ML estimates for possibly hypothetical materials (not simulated directly)

ML-r²SCAN+rVV10 run on Sr₄Sc₂TeH₃O₈ (P1̄) finished: conduction-band effective mass = 2.21 m0
ML-r²SCAN+U+rVV10 run on Cd₂FeI₆ (C2/m) finished: conduction-band effective mass = 2.26 m0
ML-r²SCAN+rVV10 run on PbTiI₆ (P3̄1c) finished: conduction-band effective mass = 5.2 m0
ML-r²SCAN+U run on K₃NaIn₄Ni₄F₂₄ (P1) finished: conduction-band effective mass = 0.62 m0